Estimates for ideal, clean interfaces

CrB<sub>4</sub>(101) (Pnnm) grown on MgIn<sub>2</sub>S<sub>4</sub>(100) (Fd-3m) by ML-r²SCAN+rVV10 (remark: this method failed a lab check: work of separation) → work of separation 1.29 J/m²